Surrogate-model predictions for real and hypothetical materials (not calculations)

We ran ML-r2SCAN on Ba<sub>3</sub>SbN (P6<sub>3</sub>/mmc) (remark: without LO-TO splitting) and found that its highest Γ-point phonon frequency is 438 1/cm. We ran ML-r2SCAN on Au<sub>2</sub>AlO<sub>2</sub> (P-3m1) (remark: without LO-TO splitting) and found that its highest Γ-point phonon frequency is 666 1/cm. When MgBe<sub>3</sub>Si<sub>6</sub>Ni<sub>4</sub>Ge<sub>2</sub>O<sub>24</sub> (Cmmm) is calculated with ML-r²SCAN+U (remark: without LO-TO splitting), the highest Γ-point phonon frequency is 1076 1/cm. When Ba<sub>5</sub>Lu<sub>2</sub>Sc<sub>2</sub>B<sub>4</sub>O<sub>17</sub> (P1) is calculated with ML-r²SCAN0 (remark: without LO-TO splitting), the highest Γ-point phonon frequency is 1274 1/cm. When Sm<sub>2</sub>Mn<sub>2</sub>O<sub>7</sub> (Fd-3m) is calculated with ML-r²SCAN+U (remark: without LO-TO splitting), the highest Γ-point phonon frequency is 675 1/cm. We ran ML-r²SCANh on KAl11O17 (P63/mmc) (remark: without LO-TO splitting) and found that its highest Γ-point phonon frequency is 1018 1/cm. When EuBi<sub>2</sub>O<sub>4</sub>I (P4/mmm) is calculated with ML-r2SCAN (remark: without LO-TO splitting), the highest Γ-point phonon frequency is 513 1/cm. We ran ML-r2SCAN on BaZnGe (Pnma) (remark: without LO-TO splitting) and found that its highest Γ-point phonon frequency is 198 1/cm. We ran ML-r²SCAN+rVV10 on KBa2TbGe2Se8 (P21) (remark: without LO-TO splitting) and found that its highest Γ-point phonon frequency is 310 1/cm. We ran ML-HSE06 on Mg<sub>2</sub>U<sub>6</sub>TaAs<sub>3</sub>N<sub>12</sub> (Cc) (remark: without LO-TO splitting) and found that its highest Γ-point phonon frequency is 800 1/cm. When AlCoTeO<sub>6</sub> (P-31c) is calculated with ML-r²SCAN+U (remark: without LO-TO splitting), the highest Γ-point phonon frequency is 776 1/cm. We ran ML-r2SCAN on CaCu3Zr4O12 (C2) (remark: without LO-TO splitting) and found that its highest Γ-point phonon frequency is 720 1/cm.